{"formula": "intermetallic Nb6Pd5Ir", "sg": "Cmmm, orthorhombic", "xc": "ML-r²SCAN", "spin polarisation of current [%]": 2}
{"formula": "intermetallic Ag19Sn3Ir5Au3", "sg": "Cmm2, orthorhombic", "xc": "ML-r²SCAN", "spin polarisation of current [%]": 15}
{"formula": "intermetallic AlCrRuPt", "sg": "Pmmm, orthorhombic", "xc": "ML-r²SCAN", "spin polarisation of current [%]": 5}
{"formula": "AlIn9FeO14 (aluminum indium iron oxide)", "sg": "P6_3/mmc, hexagonal", "xc": "ML-r²SCAN", "spin polarisation of current [%]": -36}
{"formula": "La8NiTi2Zn", "sg": "P2/m", "xc": "ML-r²SCAN", "spin polarisation of current [%]": 1}
{"formula": "intermetallic Y24Co3Sn8Ru", "sg": "Immm, orthorhombic", "xc": "ML-r²SCAN", "spin polarisation of current [%]": 9}
{"formula": "intermetallic W12NiAl3", "sg": "Pmmm, orthorhombic", "xc": "ML-r²SCAN", "spin polarisation of current [%]": -6}
{"formula": "Ni5AuS8 (nickel gold sulfide)", "sg": "F-43m, cubic", "xc": "ML-r²SCAN", "spin polarisation of current [%]": 84}
{"formula": "intermetallic Cr4Pd15Ga", "sg": "P4/mmm, tetragonal", "xc": "ML-r²SCAN", "spin polarisation of current [%]": -5}
{"formula": "intermetallic Mn4Ru5Pd", "sg": "P4/mmm, tetragonal", "xc": "ML-r²SCAN", "spin polarisation of current [%]": 10}
{"formula": "Eu6Sc9BrO15", "sg": "P21212", "xc": "ML-r²SCAN", "spin polarisation of current [%]": 8}
{"formula": "intermetallic MoMn2", "sg": "Cmcm, orthorhombic", "xc": "ML-r²SCAN", "spin polarisation of current [%]": 2}
{"formula": "La2CoGe2 (lanthanum cobalt germanide)", "sg": "C2/m, monoclinic", "xc": "ML-r²SCAN", "spin polarisation of current [%]": 22}
{"formula": "intermetallic V4Cr3Ni", "sg": "Pmmm, orthorhombic", "xc": "ML-r²SCAN", "spin polarisation of current [%]": -9}
{"formula": "Mg5Ti28V5Fe42", "sg": "C2", "xc": "ML-r²SCAN", "spin polarisation of current [%]": 25}
{"formula": "SrMnRhGe2 (strontium manganese rhodium germanide)", "sg": "I-4m2, tetragonal", "xc": "ML-r²SCAN", "spin polarisation of current [%]": 32}
{"formula": "TaMnFGa", "sg": "F-43m, cubic", "xc": "ML-r²SCAN", "spin polarisation of current [%]": -59}
{"formula": "NbNi2B2N", "sg": "I4/mmm, tetragonal", "xc": "ML-r²SCAN", "spin polarisation of current [%]": 4}
{"formula": "YMgCr17C3 (yttrium magnesium chromium carbide)", "sg": "R-3m, rhombohedral", "xc": "ML-r²SCAN", "spin polarisation of current [%]": 8}
{"formula": "intermetallic Al2Cu3Ni12Rh", "sg": "C2/m, monoclinic", "xc": "ML-r²SCAN", "spin polarisation of current [%]": 52}
{"formula": "intermetallic Ti6Mn5Ga", "sg": "C2/m, monoclinic", "xc": "ML-r²SCAN", "spin polarisation of current [%]": 10}
{"formula": "Ba4La4Y3Mn11O33", "sg": "P3m1", "xc": "ML-r²SCAN+U", "spin polarisation of current [%]": 100}
{"formula": "Cr2Co2IrPt3", "sg": "I-4m2", "xc": "ML-r²SCAN", "spin polarisation of current [%]": 8}
{"formula": "intermetallic NiCrRuPd", "sg": "Pmmm, orthorhombic", "xc": "ML-r²SCAN", "spin polarisation of current [%]": 22}
{"formula": "intermetallic Ni2ZrMn", "sg": "Cmmm, orthorhombic", "xc": "ML-r²SCAN", "spin polarisation of current [%]": 12}
{"formula": "AgNiFeO4", "sg": "Imma", "xc": "ML-r²SCAN+U", "spin polarisation of current [%]": 95}
{"formula": "UAsSe", "sg": "P4/nmm, tetragonal", "xc": "ML-r²SCAN", "spin polarisation of current [%]": -74}
{"formula": "intermetallic CrCo9Al2", "sg": "P4/mmm, tetragonal", "xc": "ML-r²SCAN", "spin polarisation of current [%]": 20}
{"formula": "Mn2Pt5In", "sg": "Pbam", "xc": "ML-r²SCAN", "spin polarisation of current [%]": 49}
{"formula": "CrMo5Co2", "sg": "I4/mmm", "xc": "ML-r²SCAN", "spin polarisation of current [%]": -9}
{"formula": "Li2Al2Ga8CoAg", "sg": "Pnnm, orthorhombic", "xc": "ML-r²SCAN", "spin polarisation of current [%]": 13}
{"formula": "V5OF4", "sg": "I4/m, tetragonal", "xc": "ML-r²SCAN", "spin polarisation of current [%]": 2}